The following values are all machine-learning estimates of the named functional's results, rather than calculations or measurements. Some random noise has been added.

The value we adopt for the ML-HSE binding energy (positive if they attract) (between neutral defects) of a pair made of Ag incorporated on the Ge sublattice and Bi incorporated on the Ge sublattice (AgGe–BiGe) in zinc-blende SiGe (ordered alloy) is about 0.76 eV.
Estimated binding energy Eb (energy released on pairing) for neutral defects for a Cu interstitial paired with Cr substituting for Si in zincblende Si₀.₅Ge₀.₅ (F4̄3m, ordered alloy phase) (ML-HSE): 1.6 eV.
For the defect in diamond-cubic Ge (Fd-3m) made by adding an interstitial Al atom to a dopant-vacancy complex of composition Te4V (remark: all defects neutral), the interstitial-to-cluster binding energy expected from ML-HSE is 1.6 eV.
Going by ML-HSE, the binding energy (positive if they attract) (between neutral defects) for the Be–Fe complex (Be_{Ge}–Fe_{Ge}) in Ge should be 0.31 eV.
For a pair made of substitutional Ga and substitutional Br in Ge, the binding energy (neutral defects, energy released on pairing) at the ML-HSE level of theory is about 1.5 eV.
The predicted interstitial-to-cluster binding energy for the Ta_i defect held at the dopant-decorated vacancy As3V in diamond-cubic germanium (Fd-3m) (remark: all defects neutral), using ML-HSE, is about 2.2 eV.
Method: ML-HSE; property: attachment energy (one extra neutral interstitial joining a neutral cluster, positive if bound); structure: the Nb interstitial trapped by a vacant site bordered by three S in substitutional positions in diamond-cubic germanium (Fd-3m, No. 227); value: about 2.7 eV.
Using ML-HSE, we find that the binding energy of the added interstitial for an interstitial Sc atom bound to a cluster of two Te substituted next to a vacancy in elemental silicon-I (remark: all defects neutral) is 2.06 eV.
The entry for a phosphorus atom occupying a silicon lattice site paired with a phosphorus atom occupying a silicon lattice site (PSi–PSi) in zinc blende SiGe (F-43m, alloy in an ordered configuration) records the ML-HSE Eb (neutral pair from neutral constituents, positive = bound) as 0.7 eV.
The predicted interstitial binding energy (relative to the existing neutral cluster and a distant neutral interstitial, positive if bound) for the Cl interstitial trapped by a monovacancy with two Se substituted in its first shell in diamond cubic Si (Fd-3m), using ML-HSE, is 3.8 eV.
Entry for Zn_Ge-Pdᵢ in zinc-blende Si₀.₅Ge₀.₅ (ordered alloy structure): ML-HSE binding energy (positive if they attract) (between neutral defects) = 1.73 eV.
Estimated total cluster binding energy for a cluster of one S and three Be substituted next to a vacancy in Si (silicon) (remark: all defects neutral) (ML-HSE): 7.81 eV.
